These calculated values have been blurred a little, so none is exact

approximate HSE06 run on baddeleyite-type HfO2, Nb replacing a Hf atom beside In substituting for Hf finished: transition level above valence band (0/-1) = 3.83 eV